Ag-As-Ge metallic glass (10 at.% As and 5 at.% Ge, balance Ag)
functional: ML-r2SCAN with HSE06's shift
remark: a learned potential made the glass; this method failed a lab check
estimated Tauc gap: 1.81 eV

amorphous aluminum hafnium tantalum oxide (Al0.58Hf0.37Ta0.05O1.735)
functional: ML-r2SCAN with HSE06's shift
remark: a learned potential made the glass; this method failed a lab check
estimated Tauc gap: 5.40 eV

amorphous Si56Zr29Se15 oxide
functional: ML-r2SCAN with HSE06's shift
remark: a learned potential made the glass; this method failed a lab check
estimated Tauc gap: 5.42 eV

a-Se-Sb-P (26 at.% Sb and 15 at.% P, balance Se)
functional: ML-r2SCAN with HSE06's shift
remark: a learned potential made the glass; this method failed a lab check
estimated Tauc gap: 1.43 eV

a-HZO (Hf:Zr = 90:10)
functional: ML-r2SCAN with HSE06's shift
remark: a learned potential made the glass; this method failed a lab check
estimated Tauc gap: 5.38 eV

amorphous Al61Sr39 oxynitride with 44% N
functional: ML-r2SCAN with HSE06's shift
remark: a learned potential made the glass; this method failed a lab check
estimated Tauc gap: 3.43 eV

a-Ag-Ge-As (25 at.% Ge and 23 at.% As, balance Ag)
functional: ML-r2SCAN with HSE06's shift
remark: a learned potential made the glass; this method failed a lab check
estimated Tauc gap: 0.89 eV

amorphous hafnium zirconium tantalum oxide (Hf0.62Zr0.21Ta0.17O2.085)
functional: ML-r2SCAN with HSE06's shift
remark: a learned potential made the glass; this method failed a lab check
estimated Tauc gap: 4.99 eV